Surrogate-model predictions for real and hypothetical materials (not first-principles results):

Calculations on Rh<sub>2</sub>Ge on InAs(100) with ML-r2SCAN meta-GGA yield an interfacial energy of 0.77 J m-2.
Calculations on interstitial H in Rb4Th2(P2Se6)3 in P-1 (in the growth that favours it most) with ML-r2SCAN+rVV10 with HSE06 band edges (remark: further charges may be stable) yield a defect formation energy at mid-gap of 1.38 eV.
With ML-r2SCAN+rVV10, we obtain for the Ca<sub>2</sub>SiO<sub>4</sub>(100)/TaO<sub>2</sub>(110) interface (remark: this method failed a lab check) a work per unit area to separate the interface into two free surfaces of 1.19 J m-2.
With ML-r2SCAN+rVV10, we obtain for amorphous Al<sub>0.45</sub>Si<sub>0.25</sub>Y<sub>0.2</sub>B<sub>0.1</sub>O<sub>0.666</sub>N<sub>0.64</sub> (remark: a learned potential made the glass) a formation energy per atom (E<sub>form</sub>) of -2.27 eV atom⁻¹.